Estimated by a model fitted to DFT

Compound & Symmetry & Case & Functional & Remark & Result \\
\hline
diamond cubic Si & Fd-3m & interstitial Co next to interstitial Na & ML-HSE06 & shallow levels aren't counted & transition level below conduction band (+2/+1) 0.43 eV \\
bulk hexagonal BN & - & first-neighbour pair formed by one Sc atom in place of a host B atom and a single N vacancy & ML-predicted HSE06 & shallow levels aren't counted & distance of the +1/0 level below the conduction band 2.83 eV \\
bixbyite Sc2O3 & - & Y on Sc's site next to interstitial Cl & estimated HSE06 & shallow levels aren't counted & +2/+1 thermodynamic level below the CBM 5.29 eV \\
α-quartz GeO2 & - & I at a site normally held by O in the first coordination shell of Mg occupying one Ge site & ML-estimated HSE06 & shallow levels aren't counted & distance of the 0/-1 level below the conduction band 2.56 eV \\
4H-SiC & - & As on C's site next to Mg on Si's site & estimated HSE06 & shallow levels aren't counted & E_C − ε(+2/+1) 3.12 eV \\
θ-Al2O3 & C2/m & F on O's site next to Zr on Al's site & ML-predicted HSE06 & shallow levels aren't counted & energy of the -1/-2 transition below the conduction band bottom 0.52 eV \\
HfZrO4 & Pc & Na on Zr's site next to P on Zr's site, an ordered alloy & ML-estimated HSE06 & shallow levels aren't counted & transition level below conduction band (0/-2) 3.95 eV \\
alpha-quartz SiO2 & P3221 & O_i defect as a nearest neighbour of the Y-on-Si substitution & ML-estimated HSE06 & shallow levels aren't counted & +1/0 level below the conduction band minimum 6.4 eV \\
wurtzite AlN & P63mc & complex of O at a N site and P at an Al site & ML-HSE06 & shallow levels aren't counted & +3/+1 transition level relative to the CBM (downward) 3.17 eV \\